A fitted model's guesses for possibly hypothetical materials:

| Crystal | Space group | System | Method | Remark | Result |
|---|---|---|---|---|---|
| rhombohedral Sb | R-3m | dilute Ga impurity | ML-r²SCAN+rVV10 | - | heat of solution ΔH<sub>sol</sub> from the pure element 0.24 eV |
| ZrNi2Si2 on Si(001), with segregated Ag | - | - | ML-r2SCAN | - | interfacial energy per unit area (γ<sub>int</sub>) 1.33 J/m^2 |
| melt-quenched amorphous PTiLaO<sub>x</sub> (P:Ti:La = 38:33:29) | - | - | ML-r²SCAN+rVV10 | a learned potential made the glass | E 73 GPa |
| V(110)/ML GaSe junction | - | - | ML-r²SCAN+rVV10 | - | unrelaxed separation energy per unit area 3.68 J/m^2 |